## K2BaSe2O8 (01-12) [R-3m, #166], from the bulk band edges
ML-HSE results
valence band maximum below the vacuum level: 7.9 eV

## barium titanium oxide (Ba3TiO5) [I4/mcm, #140], (112) surface, from the bulk band edges
ML-HSE results
valence band maximum below the vacuum level: 2.9 eV

## calcium sulfide (CaS) [Fm-3m, #225], (110) surface, from the bulk band edges
ML-HSE results
valence band maximum below the vacuum level: 5.4 eV

## Sr3C4Te [C2/m], (310) surface, from the bulk band edges
ML-HSE results
valence band maximum below the vacuum level: 4.5 eV

## CdNbO3Cl [Pnma], (100) surface, from the bulk band edges
ML-r²SCAN+rVV10 results
valence band maximum below the vacuum level: 8.6 eV

## strontium scandium selenide (SrSc2Se4) [Cmcm, #63], (041) surface, from the bulk band edges
ML-r²SCAN+rVV10 results
valence band maximum below the vacuum level: 5.8 eV

## C12H22O2 [P21], (100) surface, from the bulk band edges
ML-HSE results
valence band maximum below the vacuum level: 5.9 eV

## tin sulfide (SnS) [R3m, #160], (0001) surface, from the bulk band edges
ML-r²SCAN+rVV10 results
valence band maximum below the vacuum level: 4.1 eV

## C10H20CuN2O4 (100) [P1, #1], from the bulk band edges
ML-r²SCAN results
valence band maximum below the vacuum level: 5.1 eV

## magnesium indium sulfide (Mg2In2S5) [P3m1, #156], (11-20) surface, from the bulk band edges
ML-r²SCAN results
valence band maximum below the vacuum level: 5.6 eV

## Sr3GeN3 [R-3], (0001) surface, from the bulk band edges
ML-HSE results
valence band maximum below the vacuum level: 2.5 eV

## SnMn6BS5O5 (001) [P2/m, #10], from the bulk band edges
ML-r²SCAN+U results
valence band maximum below the vacuum level: 5.7 eV